Q: What does ML-r²SCAN give for amorphous As29Ge14Sb12Se45 (remark: a learned potential made the glass)?
A: The zero-frequency dielectric constant is 14.

Q: What does an ML model of a dielectric-dependent hybrid with spin–orbit coupling give for KTaO3/Sr0.5Pb0.5SnO3, coherently strained to (001)-oriented BiScO3 (remark: this method failed a lab check)?
A: The hole barrier from the first layer into the second layer is -0.5 eV.

Task: estimate the ML-r²SCAN+rVV10 result for C8H7ClFAsO (space group Cc).
Answer: mh 8 m_0

Q: What does ML-r²SCAN+rVV10 give for an isolated Si solute atom in In (indium metal) (space group R-3m, #166)?
A: The solution energy relative to the elemental solute is 1.2 eV.

Task: estimate the ML-r²SCAN result for Sc3Cu4Zn2P2 (space group Immm, #71).
Answer: modulus of rigidity (G) 67 GPa

Task: estimate the ML-r²SCAN+rVV10 result for the (001) facet of ordered UI0.25Br1.75Cl2 (space group P21, #4).
Answer: surface energy σ 0.1 J/m²

Q: What does ML-HSE06 with spin–orbit coupling give for InAsP (P fraction 0.25)/InP, coherently strained to (001)-oriented In0.875Al0.125As (remark: this method failed a lab check)?
A: The electron barrier from the first layer into the second layer is 0.3 eV.

Task: estimate the ML-r²SCAN result for BiTi4S8 (space group C2, #5).
Answer: estimated electronic band gap 0.0 eV

Q: What does ML-r²SCAN+rVV10 with HSE06 band edges give for a Co interstitial (Co(i)) in ZrNBr (zirconium nitride bromide) (space group R-3m, #166) (growth conditions most conducive to defect formation) (remark: further charges may be stable)?
A: The E_form (EF at midgap) is 1.3 eV.

Task: estimate the ML-GGA-PBEsol result for La2SiP (space group Cmcm, #63).
Answer: enthalpy of formation -1.2 eV/atom

Q: What does ML-r²SCAN+rVV10 give for In4Ge5SeS7 (space group P-4)?
A: The modulus of rigidity (G) is 19 GPa.

Q: What does ML-r²SCAN+rVV10 with HSE06 band edges give for a Sb dopant on a Sc site (Sb(Sc)) in YSc2In3Se6 (space group C2/m, #12) (remark: further charges may be stable)?
A: The (+/0) thermodynamic transition level above the valence band edge is 0.0 eV.